* amorphous Ca-Ti-Nb-O (cation ratio Ca:Ti:Nb = 51:36:13): ML-r²SCAN+rVV10 (remark: a learned potential made the glass) density 3.62 g/cm³
* amorphous Sn-Zn-Mg-In-O (cation ratio Sn:Zn:Mg:In = 62:21:10:7): ML-r²SCAN+rVV10 (remark: a learned potential made the glass) density 6.24 g/cm³
* amorphous Hf-Pb-Ta-Al-O (cation ratio Hf:Pb:Ta:Al = 30:27:25:18): ML-r²SCAN+rVV10 (remark: a learned potential made the glass) density 7.84 g/cm³
* amorphous (Zr0.61Ti0.23Hf0.16)O2: ML-r²SCAN+rVV10 (remark: a learned potential made the glass) density 5.86 g/cm³
* amorphous Si13.3Y11.7B11.3P4O36.4N23.3: ML-r²SCAN+rVV10 (remark: a learned potential made the glass) density 3.47 g/cm³
* amorphous Sn-Si-In-O (cation ratio Sn:Si:In = 46:28:26): ML-r²SCAN+rVV10 (remark: a learned potential made the glass) density 5.46 g/cm³
* amorphous Si59Al28Zr10B3 oxynitride with 47% N: ML-r²SCAN+rVV10 (remark: a learned potential made the glass) density 3.17 g/cm³
* amorphous silver-silicon-arsenic-selenium (27 at.% Ag, 10 at.% Si, 6 at.% As and 57 at.% Se): ML-r²SCAN+rVV10 (remark: a learned potential made the glass) density 5.61 g/cm³
* amorphous Ti-doped Ga2O3 (13 cation % Ti): ML-r²SCAN+rVV10 (remark: a learned potential made the glass) density 5.03 g/cm³
* amorphous Zn-doped SiO2 (21 cation % Zn): ML-r²SCAN+rVV10 (remark: a learned potential made the glass) density 2.64 g/cm³
* amorphous Sb26Ge7Se64S3: ML-r²SCAN+rVV10 (remark: a learned potential made the glass) density 4.86 g/cm³
* amorphous gallium-silicon-tellurium (64 at.% Ga, 13 at.% Si and 23 at.% Te): ML-r²SCAN+rVV10 (remark: a learned potential made the glass) density 5.20 g/cm³
* amorphous Si19.3B14.6Zr2.5O59.8N3.8: ML-r²SCAN+rVV10 (remark: a learned potential made the glass) density 2.32 g/cm³
* amorphous Si19.2Ta9.6La5.5O55.9N9.9: ML-r²SCAN+rVV10 (remark: a learned potential made the glass) density 4.90 g/cm³
* amorphous Si26.2Al12.3O43.1N18.5: ML-r²SCAN+rVV10 (remark: a learned potential made the glass) density 2.75 g/cm³
* amorphous Nb/Sc-doped HfO2 (13 cation % Nb and 11 cation % Sc): ML-r²SCAN+rVV10 (remark: a learned potential made the glass) density 8.31 g/cm³
* amorphous Fe39As29Zr18La14 oxide: ML-r²SCAN+rVV10 (remark: a learned potential made the glass) density 5.09 g/cm³
* amorphous Ir67Ni33: ML-r²SCAN (remark: a learned potential made the glass) density 16.04 g/cm³
* amorphous In-Sn-Zr-Mg-O (cation ratio In:Sn:Zr:Mg = 34:29:23:14): ML-r²SCAN+rVV10 (remark: a learned potential made the glass) density 6.04 g/cm³
* amorphous Co61Ni28Ta11: ML-r²SCAN (remark: a learned potential made the glass) density 10.39 g/cm³
* amorphous molybdenum-nickel-cobalt-boron (77 at.% Mo, 11 at.% Ni, 5 at.% Co and 7 at.% B): ML-r²SCAN (remark: a learned potential made the glass) density 9.65 g/cm³
* amorphous Si6Ge5Se63Te26: ML-r²SCAN+rVV10 (remark: a learned potential made the glass) density 4.55 g/cm³
* amorphous B-doped Ta2O5 (13 cation % B): ML-r²SCAN+rVV10 (remark: a learned potential made the glass) density 6.94 g/cm³
* amorphous iron-nickel-zirconium (58 at.% Fe, 28 at.% Ni and 14 at.% Zr): ML-r²SCAN (remark: a learned potential made the glass) density 7.83 g/cm³
* amorphous Ta-La-Zr-O (cation ratio Ta:La:Zr = 65:24:11): ML-r²SCAN+rVV10 (remark: a learned potential made the glass) density 7.29 g/cm³
* amorphous Ta-Pb-O (cation ratio Ta:Pb = 65:35): ML-r²SCAN+rVV10 (remark: a learned potential made the glass) density 7.95 g/cm³
* amorphous Sr-doped ZrO2 (16 cation % Sr): ML-r²SCAN+rVV10 (remark: a learned potential made the glass) density 5.27 g/cm³
* amorphous silicon-selenium-sulfur (22 at.% Si, 64 at.% Se and 14 at.% S): ML-r²SCAN+rVV10 (remark: a learned potential made the glass) density 3.32 g/cm³
* amorphous Si/Nb-doped Ta2O5 (9 cation % Si and 3 cation % Nb): ML-r²SCAN+rVV10 (remark: a learned potential made the glass) density 6.89 g/cm³
* amorphous gallium-tellurium (33 at.% Ga and 67 at.% Te): ML-r²SCAN+rVV10 (remark: a learned potential made the glass) density 5.38 g/cm³
* amorphous Sc34.4Ti6.1O51.2N8.3: ML-r²SCAN+rVV10 (remark: a learned potential made the glass) density 3.90 g/cm³
* amorphous Y-Hf-Al-O (cation ratio Y:Hf:Al = 51:32:17): ML-r²SCAN+rVV10 (remark: a learned potential made the glass) density 6.38 g/cm³